Estimated by a model fitted to DFT

Compound	Functional	Work of separation [J/m²]
Pm-3m LaCd(100)/Pnma ZrPtGe(101) interface	ML-r2SCAN+rVV10	2.79
Pbcn rhodium(III) sulfide (100)/Ima2 Sr2In2O5(100) interface	ML-r2SCAN+rVV10	1.6